Properties predicted by machine learning (not calculations):

Compound; Symmetry; Case; Method; Remark; Result
AcVO4; P21/c; Mg on Ac's site, in the growth that favours it most; ML-r²SCAN with HSE06 band edges; further charges may be stable; defect formation energy E^f for a mid-gap Fermi level 1.7 eV
Rb2GeTe2S; P-1, no. 2; -; ML-r²SCAN+rVV10; -; electron effective mass m* 1.1 m0